Learned estimates of DFT results for real and hypothetical materials

We ran ML-r2SCAN meta-GGA on Mn in Al at 550 K and found that its free energy of segregation to grain boundaries is -0.1 eV.
When Bi in the Ru matrix (T = 900 K) is calculated with ML-r2SCAN meta-GGA, the free energy of segregation to grain boundaries is -1.0 eV.
When Ta in Al at 750 K is calculated with ML-r2SCAN meta-GGA, the free energy of segregation to grain boundaries is -0.3 eV.
When In in the Ag matrix (T = 600 K) is calculated with ML-r2SCAN meta-GGA, the free energy of segregation to grain boundaries is -0.1 eV.
We ran ML-r2SCAN meta-GGA on Zr in the Mo matrix (T = 600 K) and found that its free energy of segregation to grain boundaries is -0.6 eV.
We ran ML-r2SCAN meta-GGA on Ge in the Cu matrix (T = 900 K) and found that its free energy of segregation to grain boundaries is -0.4 eV.
We ran ML-r2SCAN meta-GGA on Rh in the Al matrix (T = 750 K) and found that its free energy of segregation to grain boundaries is -0.5 eV.
When Cd in the Au matrix (T = 500 K) is calculated with ML-r2SCAN meta-GGA, the free energy of segregation to grain boundaries is -0.2 eV.